Estimates, from a fitted model

# ML-estimated band gap [eV]
Br1.89Cl1.11CsPb is 2.52
Zn0.96Cd0.04Hg3S2Cl4 is 2.56
Ba2Rh4H2S9 is 1.32
AgGa0.7Bi0.3O2 is 2.29
RbNdZnS3 is 3.16
Sn0.75Ge0.25Cd4Te5 is 1.16
La5Cu6O4S6.3Se0.7 is 2.35
CdGa1.8Pr0.2O4 is 3.68